Estimates for ideal, clean interfaces

crystal & functional & remark & work of separation [J m-2] \\
\hline
Pm$\bar{3}$m NbIr$_3$(111) on top of R$\bar{3}$m Bi(01$\bar{1}$2) & ML-estimated r2SCAN+rVV10 & - & 2.63 \\
Im$\bar{3}$m Nb(110) on top of Pm$\bar{3}$m SmRh(110) & ML-estimated r2SCAN+rVV10 & - & 3.38 \\
Pm$\bar{3}$m HfRu(100) on top of Pnma Ni$_2$Si(100) & ML-estimated r2SCAN+rVV10 & - & 5.1 \\
Pnma FeB(001) on top of Fd$\bar{3}$m LaRh$_2$(110) & ML-estimated r2SCAN+rVV10 & - & 3.24 \\
P4$_2$/mnm Ti$_2$N(210) on top of C2/m CoGe(001) & ML-estimated r2SCAN+rVV10 & - & 4.32 \\
C2/m TaAs$_2$(10$\bar{1}$) on top of R$\bar{3}$m RbNdS$_2$(10$\bar{1}$4) & ML-estimated r2SCAN+rVV10 & this method failed a lab check: work of separation & 0.49 \\
F-43m SiC(110) on Cmc21 K2Se3(100) & ML-estimated r2SCAN+rVV10 & - & 1.03 \\
Pm$\bar{3}$m YPd$_3$(111) on top of F$\bar{4}$3m ZnSe(110) & ML-estimated r2SCAN+rVV10 & this method failed a lab check: work of separation & 1.38 \\